# Learned estimates of DFT results for real and hypothetical materials

ML-r²SCAN with HSE06 band edges run on IrF3 (space group R-3c, no. 167), sulfur dopant on a fluorine site (S_F) (remark: further charges may be stable) finished: transition level above valence band (0/-1) = 2.59 eV
an ML model of the study of adsorption in HSE06+D4 (starting from r²SCAN's structures) run on ZrOCu2 (space group Pmmn, no. 59), (0 1 0) slab finished: adsorption energy of H by HSE06+D4 = -0.80 eV
ML-HSE06 run on Ba3Sn4P6 (space group P2_1/m, no. 11) finished: estimated band gap = 1.12 eV
ML-HSE06 with spin–orbit coupling run on MgS1−xTex (x = 0.1875)/MgS interface, pseudomorphic on In0.25Al0.75As(001) (remark: this method failed a lab check) finished: hole barrier from the first layer into the second = 1.14 eV